Values estimated by a neural network for real and hypothetical materials:

Q: What does ML-r²SCAN give for orthorhombic MgMnInO4 [P2_12_12_1, orthorhombic]?
A: The net magnetization is 0.00 T.

Q: What does ML-r²SCAN give for In6CuAg3Sn2 [Pm]?
A: The ρλ is 13 ×10⁻¹⁶ Ω m².

Task: estimate the ML-r2SCAN+rVV10 result for Ba3Se2O [P-3m1].
Answer: maximum phonon gap 17 cm-1

Q: What does ML-r²SCAN give for rhombohedral Hf4V3N [R-3m, rhombohedral]?
A: The R at λ = 450 nm is 48 %.

Task: estimate the ML-r²SCAN result for tetragonal MgTiIr2 [P4/mmm, tetragonal].
Answer: magnetic energy difference ΔE = E_other − EFM (lowest-energy other order) -1 meV per magnetic atom

Q: What does ML-r²SCAN give for Sc8Ge3Se4S [R-3m]?
A: The N(EF) is 0.27 per eV per atom.

Q: What does ML-r²SCAN give for rhombohedral PdRu2Au [R-3m, rhombohedral]?
A: The magnetic energy difference ΔE = E_other − EFM (lowest-energy other order) is -2 meV per magnetic atom.

Q: What does ML-r2SCAN+rVV10 shifted to the HSE06 gap give for rhombohedral Zn9Br6N3ClF2 [R3m, rhombohedral]?
A: The photon energy at which the direct absorption coefficient reaches 10 μm⁻¹ is 4.5 eV.

Q: What does ML-r2SCAN + spin-orbit coupling give for monoclinic Ra3AlN3 [P2_1/c, monoclinic]?
A: The spin-splitting parameter α of the conduction band is 0.000 eV Å.

Q: What does ML-r2SCAN+rVV10 give for monoclinic Ca6As5 [C2/m, monoclinic]?
A: The absorption cross section per particle volume (C_abs/V) for a small sphere immersed in water, 700 to 1350 nm is 3.8 μm²/μm³.

Task: estimate the ML-r2SCAN+rVV10 result for Na8TiSb4 [Fd-3m].
Answer: highest long-wavelength LO phonon frequency ωLO 269 cm-1

Task: estimate the ML-r2SCAN+rVV10 result for InGe6Te2Pt2 [R3m].
Answer: ε2 at 1.5 eV excluding the intraband (Drude) term 25